formula	symmetry	case	method	remark	result
Al<sub>3</sub>AgAs<sub>2</sub>Te<sub>2</sub>	No. 115	Al-site vacancy, at the allowed chemical potentials that minimize its formation energy	ML-r2SCAN with HSE06 band edges	further charges may be stable	formation energy (E<sub>F</sub> = E<sub>g</sub>/2) 1.49 eV
Si–Zr–B–P–O glass (23.4 at.% Si, 6.3 at.% Zr, 2 at.% B, 1.7 at.% P and 66.6 at.% O)	-	-	ML-r2SCAN+rVV10	a learned potential made the glass	volumetric mass density 2.71 g/cm^3
Te–Ge–Zn–O glass (20.1 at.% Te, 8.2 at.% Ge, 7.5 at.% Zn and 64.2 at.% O)	-	-	ML-r2SCAN+rVV10	a learned potential made the glass	Young's modulus of elasticity 50.8 GPa
SnCdLi<sub>2</sub>Te<sub>4</sub>	No. 31	-	ML-r2SCAN+rVV10	-	G-modulus 10.4 GPa
GaRu<sub>2</sub>	No. 62	-	ML-DFT-r2SCAN	-	G-modulus 96 GPa
AlSb(110) covered by Sc<sub>5</sub>Si<sub>3</sub>	-	-	ML-DFT-r2SCAN	-	interfacial energy 0.38 J/m^2
Ti	No. 194	dilute-limit Zn incorporation	ML-DFT-r2SCAN	-	enthalpy of solution from the pure element -0.25 eV
(0 4 1) RuMoNb<sub>3</sub> surface	No. 63	-	ML-DFT-r2SCAN	-	specific surface energy 2.95 J/m^2
CaF<sub>2</sub>(111) covered by Be(0001)	-	-	ML-r2SCAN+rVV10	this method failed a lab check	interfacial work of separation 0.37 J/m^2
(2 2 1) Cr<sub>3</sub>PtSr surface	No. 63	-	ML-DFT-r2SCAN	-	specific surface energy 1.22 J/m^2
Mn<sub>2</sub>MgSe<sub>3</sub>	No. 71	-	ML-r2SCAN+rVV10	-	κ<sub>L</sub> (avg., isotopically pure, 300 K, r2SCAN-BTE) 3.9 W/m·K
CuNi3O4	Cmmm	(111) surface, from the bulk band edges	ML-r2SCAN+U	-	VBM depth below vacuum 4.54 eV
(1 1 0) Bi<sub>5</sub>SbTe<sub>5</sub>S<sub>4</sub> surface	No. 7	-	ML-r2SCAN+rVV10	-	specific surface energy 0.39 J/m^2
AlP/Al<sub>0.6875</sub>Ga<sub>0.3125</sub>As<sub>0.625</sub>Sb<sub>0.375</sub> heterojunction, (110) orientation, at the in-plane lattice constant of InP	-	-	ML-HSE06 + SOC	this method failed a lab check	ΔE<sub>v</sub> (AlP relative to Al<sub>0.6875</sub>Ga<sub>0.3125</sub>As<sub>0.625</sub>Sb<sub>0.375</sub>) -0.76 eV
Si<sub>0.875</sub>Ge<sub>0.03125</sub>Sn<sub>0.09375</sub>/Ge<sub>0.75</sub>Si<sub>0.25</sub> heterojunction, (001) orientation, at the in-plane lattice constant of GaAs	-	-	ML-HSE06 + SOC	this method failed a lab check	ΔE<sub>c</sub> (Si<sub>0.25</sub>Ge<sub>0.75</sub> relative to Si<sub>0.875</sub>Ge<sub>0.03125</sub>Sn<sub>0.09375</sub>) 0.44 eV
film of a-Zr<sub>0.7</sub>Y<sub>0.3</sub>O<sub>1.85</sub> on 4H-SiC	-	-	ML-r2SCAN with hybrid band edges	a learned potential made the glass; this method failed a lab check	electron tunneling barrier 0.28 eV